Machine-learning estimates for real and hypothetical materials (not simulated directly)

## BaGe(PO4)2 (space group C2/m), Al on Ge's site
ML-r2SCAN with HSE06 band edges results
remark: further charges may be stable
E(0/-) - E_VBM: 1.61 eV